cubic Rb3Sn4Br12 in Im-3
functional: ML-r²SCAN+rVV10, from the Fermi surface
mean intraband plasma frequency: 1.72 eV

orthorhombic Pd3Sn3P4(061) surface in Cmcm
functional: ML-r²SCAN
electron work function: 4.67 eV